Output of a DFT surrogate for known or invented materials (not calculations):

## C12H14Cl2N2O2 (space group C2/c)
ML-r²SCAN+rVV10 shifted to the HSE06 gap results
onset of direct absorption at 10 per μm: 4.77 eV

## SrIrSbO6 (space group P4_2nm)
ML-r2SCAN results
vibrational free energy (200 K): 56.0 meV/atom

## ordered AgIn0.5Ga0.5Te2 (space group I-4), Si_Ga defect
ML-HSE06 results
remark: further charges may be stable
transition level below conduction band (+1/0): 0.01 eV

## cobalt tin niobium oxide (CoSnNbO6) (space group P-31c)
ML-r²SCAN+U results
distance to the next valence band of its spin: 0.006 eV

## francium palladium phosphide (Fr2PdP2) (space group Cmcm)
ML-r²SCAN+rVV10 shifted to the HSE06 gap results
birefringence at long wavelengths: 0.40

## FrTlHgBr6 (space group P312)
ML-r²SCAN with spin–orbit coupling results
valence spin splitting: 25.54 meV

## Tl2U3O8(IO3)4 (space group P-1)
ML-r2SCAN results
mean sound speed: 1.74 km/s

## SrNiZn2Ga intermetallic (space group Imm2)
ML-r2SCAN results
colour CIELAB (L*): 83.4

## Cu4Rh5Ga2 intermetallic (space group C2/m)
ML-r2SCAN results
rms Fermi velocity: 2.96 ×10⁵ m/s

## manganese hafnium nitride (Mn2HfN3) (space group P31m)
ML-r2SCAN results
net moment: 0.000 μB/atom

## VOF3 (space group P2_1/c), O_F defect
ML-r²SCAN+rVV10 with HSE06 band edges results
remark: further charges may be stable
transition level below conduction band (+1/0): 3.27 eV

## strontium palladium germanide (SrPdGe3) (space group I4mm)
ML-r2SCAN results
interband ε2 (1 eV): 32.5

## erbium aluminum boride (Er2Al3B6) (space group Cmmm)
ML-r2SCAN results
lowest plasmon: 18.7 eV

## (130) Ag2PO3F surface (space group C2/c)
ML-r2SCAN results
predicted gap at face: 1.32 eV

## potassium silver hydride (K2AgH3) (space group Cmce)
ML-r²SCAN with spin–orbit coupling results
conduction spin splitting coefficient α: 0.0000 eV Å

## barium nickel niobium oxide (Ba3NiNb2O9) (space group Cm)
ML-r²SCAN+U results
universal anisotropy index: 0.146

## KNp4V3Cr3O27 (space group C2/m)
ML-r²SCAN+U shifted to the HSE06 gap results
refractive index at 589 nm (along c): 2.11

## LuZrO3F (space group R-3m)
ML-r2SCAN results
electron mass (along c): 3.5 m_e

## lanthanum platinum sulfide (La6PtS5) (space group C2/m)
ML-r²SCAN+rVV10 results
reflectance (550 nm): 23.3 %

## radium titanium niobium oxide (Ra3Ti4Nb4O21) (space group Cm)
ML-r²SCAN shifted to the HSE06 gap results
birefringence at 589 nm: 0.066

## lanthanum silicide (LaSi6) (space group Im-3m)
ML-r2SCAN results
reflectance (650 nm): 56.1 %

## LuScSn2Au2Se6 (space group C2/c)
ML-HSE06 results
predicted least direct gap with spin-orbit coupling: 1.36 eV

## K3SbSe4 (space group P-1)
ML-r²SCAN+rVV10 shifted to the HSE06 gap results
refractive index at 589 nm: 2.37

## lithium gallium antimonide (Li3Ga5Sb6) (space group R3m)
ML-HSE06 results
density: 5.03 g/cm³